Estimated by a model fitted to DFT

formula, theory, W_sep [J m⁻²]
tin(110)/V₃Sb(110) interface, surrogate r2SCAN+rVV10, 3.7